Estimates, from a fitted model

# ML-estimated Debye temperature θ_D [K]; ML-estimated thermal conductivity [W/(m K)]; ML-estimated shear modulus [gigapascals]; ML-estimated formation enthalpy [eV/atom]
BaCa$_{2}$Se$_{2}$O | 270 2.3 30.7 -2.56
BaLiCeSe$_{3}$ | 220 1.1 22.7 -2.10
SeI$_{2}$ | 110 0.8 6.3 0.04
Pr2Mn2P2C | 330 3.5 53 -0.97
CrAs$_{2}$ | 430 6.4 83 -0.22
BaSc$_{2}$Ge$_{2}$ (P4/mbm) | 300 2.2 36.5 -0.82
Tb$_{2}$Mg$_{17}$ | 360 30 25.1 -0.06
Ca$_{2}$PdHf$_{0.1}$Cu$_{7.9}$ (P4/mmm) | 300 74 37.0 -0.18
HfTaZr | 160 17 30.7 -0.07
LaCu$_{4}$As$_{12}$ | 310 2.0 46.0 -0.26
GaIr$_{3}$ | 260 13 101 -0.22
SnSePd$_{5}$ (P4/mmm) | 230 16 38.7 -0.39
Ta0.98Hf0.02 | 260 49 68 -0.03
Ba$_{0.92}$Ni$_{4}$Sb$_{4.84}$Si$_{7.16}$ | 360 18 54 -0.30
Ta0.96Mo0.04 | 260 38 71 -0.02